Estimates from a network trained on simulations for real and hypothetical materials (not calculations)

Within ML-r²SCAN, CuMg2La3 (P4/mmm) is found to have an E-modulus of 47.9 GPa. Within ML-r2SCAN+rVV10, a film of Au(111) on rhombohedral trifluoride-type AlF3(01−12) (remark: this method failed a lab check) is found to have a min(W_sep, 2γ_metal) of 0.286 J m-2. Within ML-r2SCAN shifted to the HSE06 gap, Zn2CuBaF8 (P-1) is found to have an estimated offset of the absorption onset above the band gap of 0.195 eV. CuTe2AsO4 (C2) was studied in ML-r2SCAN+U, where its logarithmic volume derivative of the magnetic moment equals 0.09.